Neural-network predictions for materials that may not exist:

Calculations on amorphous Co33N55Al12 with ML-r2SCAN meta-GGA (remark: a learned potential made the glass; the modulus is about 15% above a fully relaxed glass's) yield an E-modulus of 126 GPa. Calculations on amorphous 38.9Nb2O5–61.1SiO2 (mol%) with ML-r2SCAN+rVV10 (remark: a learned potential made the glass) yield an E-modulus of 59 GPa. With ML-r2SCAN+rVV10, we obtain for amorphous B50N50 (density 2.280 g/cm³) (remark: a learned potential made the glass) an E-modulus of 203 GPa. With ML-r2SCAN meta-GGA, we obtain for amorphous Cu39Te19Ta29In13 (remark: a learned potential made the glass; the modulus is about 15% above a fully relaxed glass's) an E-modulus of 68 GPa. With ML-r2SCAN meta-GGA, we obtain for amorphous Co83Mg12Ni5 (remark: a learned potential made the glass; the modulus is about 15% above a fully relaxed glass's) an E-modulus of 132 GPa. Calculations on amorphous Ge27Sn22Se51 with ML-r2SCAN+rVV10 (remark: a learned potential made the glass) yield an E-modulus of 27.0 GPa. Calculations on amorphous P0.8Nb0.2ON with ML-r2SCAN+rVV10 (remark: a learned potential made the glass) yield an E-modulus of 111 GPa. Calculations on amorphous 20.1In2O3–36.2SnO2–29.5MgO–14.1Ga2O3 (mol%) with ML-r2SCAN+rVV10 (remark: a learned potential made the glass) yield an E-modulus of 120 GPa. Calculations on amorphous Al47Hf35Zr18 oxynitride with 29% N with ML-r2SCAN+rVV10 (remark: a learned potential made the glass) yield an E-modulus of 160 GPa. With ML-r2SCAN+rVV10, we obtain for amorphous 63WO3–23.3In2O3–13.7Ga2O3 (mol%) (remark: a learned potential made the glass) an E-modulus of 58 GPa. With ML-r2SCAN+rVV10, we obtain for amorphous Si63N37 (density 2.406 g/cm³) (remark: a learned potential made the glass) an E-modulus of 151 GPa. Calculations on amorphous Ta61Fe39 with ML-r2SCAN meta-GGA (remark: a learned potential made the glass; the modulus is about 15% above a fully relaxed glass's) yield an E-modulus of 143 GPa. With ML-r2SCAN+rVV10, we obtain for amorphous B60Ge27Ga10Al3 oxide (remark: a learned potential made the glass) an E-modulus of 36.5 GPa. Calculations on amorphous Sb14Zn11Se75 with ML-r2SCAN+rVV10 (remark: a learned potential made the glass) yield an E-modulus of 18.8 GPa. With ML-r2SCAN+rVV10, we obtain for amorphous Ge12Te72Se16 (remark: a learned potential made the glass) an E-modulus of 18.2 GPa. Calculations on amorphous W0.41Ti0.37Si0.22O1.359N0.7 with ML-r2SCAN+rVV10 (remark: a learned potential made the glass) yield an E-modulus of 108 GPa.